Estimates, from a fitted model

WAl displays an ML-estimated stiffness coefficient C11 of 288 gigapascals.
The ML-estimated second-order elastic constant C11 of SiMg, for what it's worth, is 110 GPa.